Approximate values: calculated results with some random noise added.

For reference, the approximate DFT-r2SCAN ΔE for solute transfer (bulk GaN → bulk AlN) for the Be-on-Al or Be-on-Ga substitutional defect at the interface of AlN on (0001) GaN (at a coverage of 2.85 × 10¹⁴ atoms cm⁻²) is 0.31 eV.
Entry for hexagonal V2AlC (0001)/monoclinic B4C (010) (remark: this method failed a lab check: work of separation): approximate r2SCAN+rVV10 separation work = about 4.65 J/m2.
We report the approximate DFT-HSE06 max. ETS over solute jumps for the antimony–vacancy pair moving on the arsenic sublattice in AlAs (aluminum arsenide) (charge state -1) as 1.9 eV.
With approximate r2SCAN+rVV10 with HSE06 band edges, the CBO (PdS2 − CdI2) for a PdS2/CdI2 van der Waals heterostructure is about 0.0 eV.
The approximate DFT-r2SCAN functional places the binding energy of the solute-vacancy pair (positive when bound) for Au migration by the vacancy mechanism in Ni (Fm-3m, fcc, on Ni's site, paired with a vacancy of Ni) at about 0.34 eV.
Evaluating the electron barrier height shift for Sn for Si in the film (site 2, with 5 Ti and 2 Si as neighbours) at a contact of amorphous Ti0.50Si0.50 on Si, sample 4 with approximate r2SCAN (VASP, relaxed, spin orbit: False) gives about -0.07 eV.
This section concerns the NbO/AlN (0001) interface (remark: this method failed its lab check), whose n-SBH in approximate r2SCAN with HSE06 band edges is 1.93 eV.
Turning to Fm-3m SrO(100) on P4mm PbTiO3(100), the approximate r2SCAN+rVV10 with HSE06 band edges VBO (SrO − PbTiO3) amounts to -0.4 eV.
The table lists the approximate DFT-HSE06 transition level ε(+/0) measured from the VBM for Ga on Al's site next to Ti on Al's site in alpha-Al2O3 (R-3c) as 4.63 eV.
For the partitioning energy (bulk Si0.5Ge0.5 minus bulk Ge) for Zn in place of Ge or Si at the interface of Si0.5Ge0.5 on Ge(001) (1.55×10¹⁴ per cm²) (remark: the alloy is an ordered stand-in), the approximate DFT-HSE06 value is about 0.44 eV.
If you need the dopant energy at the interface relative to that in bulk GaAs for F as an interstitial at the interface of Al0.25Ga0.75As on GaAs(001) (1.56×10¹⁴ per cm²), approximate DFT-HSE06 gives -0.58 eV.
If approximate r2SCAN+rVV10 with HSE06 band edges is used for a ZrNBr/WS2 van der Waals heterostructure, the resulting CBO (ZrNBr − WS2) is -0.4 eV.
